{"compound": "K3GeBS5", "space_group": "P-1", "system": "neutral Ge vacancy, Ge-rich", "method": "ML-r2SCAN", "defect formation enthalpy ΔH_f [eV]": 2.46}
{"compound": "InGaN (18.75% In)/InAlN (18.75% In) heterojunction grown on ZnO(0001)", "method": "ML-HSE06+SOC", "remark": "this method failed a lab check", "band offset CBM(In0.1875Al0.8125N) − CBM(In0.1875Ga0.8125N) [eV]": 0.87}
{"compound": "Hg3BeS4", "space_group": "I-42m, tetragonal", "method": "ML-G0W0 with spin-orbit coupling", "estimated band gap [eV]": 1.35}
{"compound": "amorphous tungsten (ρ = 3.464 g/cm³)", "method": "ML-r2SCAN+rVV10", "remark": "a learned potential made the glass", "modulus of elasticity [GPa]": 506}
{"compound": "melt-quenched amorphous Si29.2Ba5.6La1.5Al1.1O51.9N10.6", "method": "ML-r2SCAN+rVV10", "remark": "a learned potential made the glass", "formation energy [eV atom⁻¹]": -2.73}
{"compound": "Na2Te (111) (Fm-3m) covered by KF (100) (Fm-3m)", "method": "ML-r2SCAN+rVV10", "remark": "this method failed a lab check", "work of separation W_sep [J/m^2]": 0.32}
{"compound": "HfCO4", "space_group": "P1, triclinic", "method": "ML-r2SCAN+rVV10", "estimated band gap [eV]": 4.56}
{"compound": "Ca6Mg5In4Sn15", "space_group": "Pbam", "method": "ML-r2SCAN", "formation energy [eV atom⁻¹]": -0.36}